# Output of a DFT surrogate for real and hypothetical materials (not calculations)

At the ML-r²SCAN level, Y2TaIr3Si4 in P-4m2 shows a reflectance at the dip minimum of 43.8 %.

According to ML-r²SCAN, Ba2Cu6ZnAs in I-4 has a reflectance at the dip minimum of 44.0 %.

According to ML-r²SCAN, BiGe7 in P-43m, No. 215 has a reflectance at the dip minimum of 41.5 %.

At the ML-r²SCAN level, Ni10Re6Al4Sc4Np in F-43m, No. 216 shows a reflectance at the dip minimum of 51.8 %.

According to ML-r²SCAN, BiCr3 in P21/m, No. 11 has a reflectance at the dip minimum of 46.4 %.

At the ML-r²SCAN level, Ca8PtAu2 in C2/m shows a reflectance at the dip minimum of 51.5 %.

According to ML-r²SCAN+rVV10, ScSb2S4 in C2/m, No. 12 has a reflectance at the dip minimum of 28.1 %.

According to ML-r²SCAN, Ag4Sn3BiPd10 in I-43m has a reflectance at the dip minimum of 48.8 %.